Estimates, from a fitted model

Quick answer: Cu2Zn0.22Cd0.78SnS4 has a room-temperature ML-estimated band gap of 1.4 electronvolts.
Quick answer: CeTaMnBi6O15 has a room-temperature ML-estimated band gap of 1.8 electronvolts.
Quick answer: Mg2AsN3 [C2/c, no. 15] has a room-temperature ML-estimated band gap of 4.0 electronvolts.
Quick answer: Sm6Se3S2O10 has a room-temperature ML-estimated band gap of 3.0 electronvolts.
Quick answer: In2Te2Se has a room-temperature ML-estimated band gap of 0.8 electronvolts.
Quick answer: Fe(OCS)2 has a room-temperature ML-estimated band gap of 2.6 electronvolts.
Quick answer: CsBaOF has a room-temperature ML-estimated band gap of 4.5 electronvolts.
Quick answer: ScSbPd0.9Cl0.1 has a room-temperature ML-estimated band gap of 0.07 electronvolts.
Quick answer: Hg(LaS2)2 has a room-temperature ML-estimated band gap of 2.4 electronvolts.
Quick answer: La2BaSnO6 has a room-temperature ML-estimated band gap of 4.5 electronvolts.
Quick answer: SrAg2Se2 has a room-temperature ML-estimated band gap of 1.4 electronvolts.
Quick answer: Al4Cl3LaSe15Tb6 has a room-temperature ML-estimated band gap of 2.0 electronvolts.